Surrogate-model predictions (not simulated directly)

[ML-HSE06] Si3As2S3 (Cmc21), (110) surface, from the bulk band edges: ionization potential = 6.1 eV
[ML-r2SCAN+rVV10 with HSE06 band edges] PdS2 monolayer/Ag(111) (remark: this method failed a lab check): φBn = 0.4 eV
[ML-r2SCAN+rVV10] Ba3SSe2 (Cc), at 300 K: κL (isotopically pure) = 2.7 W m⁻¹ K⁻¹
[ML-r2SCAN+rVV10] non-crystalline Te57S36Ge7 (remark: a learned potential made the glass): Young's modulus = 18 GPa
[ML-r2SCAN] Pt3Be on an amorphous HfSiO4 substrate (remark: a learned potential made the glass): unrelaxed work of separation = 1.1 J m⁻²
[ML-r2SCAN] Ba3Sn3N4 (P2_1): E_f = -0.5 eV atom⁻¹
[ML-r2SCAN+rVV10] Ca5Fe4S11 (Pmn21), (210) surface, from the bulk band edges: ionization potential = 5.6 eV
[ML-r2SCAN] Yb2O2(SO4) (C2/c), (111) face: specific surface energy = 0.8 J m⁻²
[ML-r2SCAN] BaWO4 (I4_1/a): isotropic average of the lattice thermal conductivity tensor at 300 K without isotopic disorder (phonon Boltzmann equation, r2SCAN meta-GGA) = 2.5 W m⁻¹ K⁻¹
[ML-r2SCAN] Ti3V4N8 (P2/m): predicted VBM–CBM gap = 0.0 eV
[an ML model of the study of a defect (r2SCAN, against HSE06's band edges)] BaMg3Ti4O12 (I4mm), zinc in an interstitial position (remark: further charges may be stable): formation energy of the defect with the Fermi level at mid-gap, under growth conditions that favour it = 0.4 eV
[ML-PBEsol] ReB3O8 (P3m1), (10-10) surface: ionization potential = 8.2 eV
[ML-r2SCAN+rVV10] non-crystalline Y0.41Si0.4Al0.19O1.07N0.42 (remark: a learned potential made the glass): Young's modulus = 122 GPa
[ML-HSE06] AlSb(100), from the bulk band edges: ionization potential = 5.3 eV
[ML-r2SCAN with HSE06 band edges] HfRu/AlGaSb2(001) interface (remark: this method failed a lab check): φBn = 0.5 eV
[ML-r2SCAN+rVV10] Sr2ZnN2(001) grown on BeO(11-20) (remark: this method failed a lab check): work of separation per unit area = 0.8 J m⁻²
[ML-r2SCAN] Sr2MoO4(1-10) (P-1), from the bulk band edges: ionization potential = 3.0 eV
[ML-r2SCAN+U+rVV10] Li2MnTeO6 (P-31c): predicted VBM–CBM gap = 2.8 eV
[ML-r2SCAN+D3] non-crystalline Se58Ge33Ga9 (remark: a learned potential made the glass): predicted electronic band gap ignoring tail states = 1.7 eV
[ML-r2SCAN] Pt7AgAs2 (I4/mmm): shear modulus G = 48 GPa
[ML-r2SCAN+U] Ca2Ti3O8 (P63mc), at 300 K: κL (isotopically pure) = 2.8 W m⁻¹ K⁻¹
[ML-r2SCAN] AgMgP (F-43m): E_f = -0.4 eV atom⁻¹
[ML-r2SCAN] amorphous SiO2/HfO2 with an oxide layer of 75% Be and 25% Ga (remark: a learned potential made the glass; this method failed a lab check; the HfO2 is largely crystalline): Vth shift = 0.14 V
[ML-r2SCAN on a learned potential's paths] Ag2Zr (Pnma), interstitial silver diffusion, path: the easiest: Em = 0.1 eV
[ML-r2SCAN] PtTe4 (Pmna): E_f = -0.2 eV atom⁻¹
[ML-r2SCAN+rVV10] C20H10La2O18 (P-1): E_f = -1.0 eV atom⁻¹
[ML-HSE06 on a learned potential's paths] S (P3_121), sulfur vacancy migration, path: the easiest: Em = 0.7 eV
[ML-HSE06] Ca(ClO3)2·H2O (C2/c), vacancy on the hydrogen sublattice (remark: further charges may be stable): (−/0) charge transition level above the VBM = 2.8 eV
[ML-r2SCAN+rVV10] amorphous Zn59S41 oxide (remark: a learned potential made the glass): Young's modulus = 58 GPa
[ML-HSE06] Sr5NiNb36O96(010) (Pm), from the bulk band edges: ionization potential = 7.7 eV
[ML-r2SCAN] Hf2WCr3 (R-3m), W and Hf on each other's sites, charge: 0: ΔE for site exchange of a nearby atom pair = 1.9 eV
[ML-r2SCAN+rVV10] In6NiSe2S (P1): shear modulus G = 16 GPa